crystal	space group	functional	direct absorption coefficient at 589 nm [per μm]
TlBi11O6F24	P1	ML-r²SCAN+rVV10 shifted to the HSE06 gap	0.0
C18H12ClGa2N4O2	Ama2	ML-r²SCAN+rVV10 shifted to the HSE06 gap	0.1
TlNdCu2Cl6	R-3	ML-r²SCAN+rVV10 shifted to the HSE06 gap	0.0
AgSn2Br5	I4/mcm	ML-r²SCAN+rVV10 shifted to the HSE06 gap	0.0
Hg2NpO4	P2_1/c	ML-r²SCAN+rVV10 shifted to the HSE06 gap	0.0
Sr2CoMoO6	Fm-3m	ML-r²SCAN+U shifted to the HSE06 gap	0.0
KRaY(BO3)2	R-3	ML-r²SCAN shifted to the HSE06 gap	0.0
Rb2Sc2GaP4Se15	P-1	ML-r²SCAN+rVV10 shifted to the HSE06 gap	0.2
calcium orthoplumbate (Ca2PbO4)	P4/n	ML-r²SCAN shifted to the HSE06 gap	0.0
Zn8Y6OF32	R-3	ML-r²SCAN shifted to the HSE06 gap	0.0
AlNb4S4Se4	F-43m	ML-r²SCAN+rVV10 shifted to the HSE06 gap	9.4
MnCdCl2	R-3m	ML-r²SCAN+rVV10 shifted to the HSE06 gap	0.0
Na2Cr4O13	P2_1/c	ML-r²SCAN shifted to the HSE06 gap	0.0
MgNiO2	R-3m	ML-r²SCAN shifted to the HSE06 gap	0.0
Gd2PdO4	P4/ncc	ML-r²SCAN shifted to the HSE06 gap	0.0
Tl2Sc2ZrS6	Pbam	ML-r²SCAN+rVV10 shifted to the HSE06 gap	0.1